Estimated by a model fitted to DFT

We ran estimated r2SCAN+rVV10 on Zr(0001) covered by Nb₂C(011) and found that its work of interfacial separation is 3.81 J m⁻².